Machine-learning estimates for real and hypothetical materials (not simulated directly):

compound	space group	theory	valence-band hole effective mass [m₀]
trigonal MgCO₃·H₂O	P3₁	ML-r2SCAN+rVV10	15.1